# Surrogate-model predictions for real and hypothetical materials (not first-principles results)

Crystal & Symmetry & Method & Static dielectric constant \\
\hline
ZnBaGeSe$_{4}$ & Ama2, No. 40 & ML-r²SCAN and r²SCAN+rVV10 & 9.2 \\